Values estimated by a neural network for known or invented materials (not calculations):

With ML-r2SCAN meta-GGA, we obtain for tetragonal BaMgMo$_2$O$_8$ (I-4m2, No. 119) a G-modulus of 16 GPa.
Calculations on amorphous Si93Hf7 oxide with ML-r2SCAN+rVV10 (remark: a learned potential made the glass) yield a density (d) of 2.6 g/cm³.
With ML-r2SCAN meta-GGA, we obtain for cubic Lu$_2$Pd$_3$S$_6$ (Im-3m, No. 229) a bulk modulus B of 75 GPa.
Calculations on MoNi4 on 6H-SiC(000-1) with ML-r2SCAN with HSE06 band edges (remark: this method failed a lab check) yield an n-type SBH of 1.1 eV.
With ML-r2SCAN meta-GGA, we obtain for CdTe (001) covered by Nb$_3$Ge an interfacial energy of 0.7 J m-2.
With ML-r2SCAN meta-GGA, we obtain for a-Hf$_{0.56}$Mg$_{0.44}$O$_{1.56}$ (remark: a learned potential made the glass) a static relative permittivity of 16.
With ML-HSE06 hybrid DFT, we obtain for F on Se's site in CdInPSe (R3m) (remark: further charges may be stable) a donor level (0/+1) above E$_v$ of 1.3 eV.
With ML-r2SCAN+rVV10, we obtain for the (110) orthorhombic KVN$_2$ surface (Ima2, No. 46) an ionisation energy of 3.5 eV.
Calculations on the Al (111)/GaS monolayer junction with ML-r2SCAN+rVV10 with HSE06 band edges (remark: this method failed a lab check) yield an n-type SBH of 0.6 eV.
Calculations on tetragonal Ca$_2$YMg$_3$Sn$_4$ (P-4m2, No. 115) with ML-r2SCAN meta-GGA yield a predicted energy band gap of 0.0 eV.
With ML-r2SCAN+rVV10, we obtain for amorphous La80B11Al6Ca3 oxide (remark: a learned potential made the glass) a density (d) of 5.8 g/cm³.
Calculations on amorphous Mg57Se36Sc7 oxynitride with 10% N with ML-r2SCAN meta-GGA (remark: a learned potential made the glass) yield an E$_{form}$ of -2.3 eV atom⁻¹.